A fitted model's guesses for real and hypothetical materials (not first-principles results):

When Y10Ga3Sb3 in P-62m is calculated with ML-r²SCAN, the fraction of daylight transmitted by a 10-nm-thick film is 32.2 %. When LiZn5Sn4Ru2 in P-3m1 is calculated with ML-r²SCAN, the fraction of daylight transmitted by a 10-nm-thick film is 23.0 %. When Ca6Mo3As2PdS7 in Pm is calculated with ML-r²SCAN, the fraction of daylight transmitted by a 10-nm-thick film is 48.8 %. When Gd6SbS3Se2 in C2/m is calculated with ML-r2SCAN+rVV10, the fraction of daylight transmitted by a 10-nm-thick film is 64.2 %. When CaRh2In5 in Immm is calculated with ML-r²SCAN, the fraction of daylight transmitted by a 10-nm-thick film is 29.0 %. We ran ML-r²SCAN on Zn4Bi2Sn in P-1 and found that its fraction of daylight transmitted by a 10-nm-thick film is 13.0 %. We ran ML-r²SCAN on magnesium tetraboride in C2/m and found that its fraction of daylight transmitted by a 10-nm-thick film is 52.2 %. We ran ML-r²SCAN on Sc6Ta4Ga5B10Ru25 in Pmm2 and found that its fraction of daylight transmitted by a 10-nm-thick film is 20.3 %. When Si10Sn9Bi10As6 in P-1 is calculated with ML-r²SCAN, the fraction of daylight transmitted by a 10-nm-thick film is 17.3 %. We ran ML-r²SCAN on BaCo2Ag10 in Fmmm and found that its fraction of daylight transmitted by a 10-nm-thick film is 31.3 %. We ran ML-r²SCAN on Ba2Au3Ir in Pmm2 and found that its fraction of daylight transmitted by a 10-nm-thick film is 33.7 %. When HfPd5Pt6 in Immm is calculated with ML-r²SCAN, the fraction of daylight transmitted by a 10-nm-thick film is 19.9 %. We ran ML-r²SCAN on In4Fe21Cu7Sn8 in Cmmm and found that its fraction of daylight transmitted by a 10-nm-thick film is 27.5 %. We ran ML-r²SCAN on La3Ir2Ge4 in C2/m and found that its fraction of daylight transmitted by a 10-nm-thick film is 30.1 %. When Zr3As2 in Pm-3m is calculated with ML-r²SCAN, the fraction of daylight transmitted by a 10-nm-thick film is 29.4 %. When Pt7AuSi2 in I4/mmm is calculated with ML-r²SCAN, the fraction of daylight transmitted by a 10-nm-thick film is 23.9 %.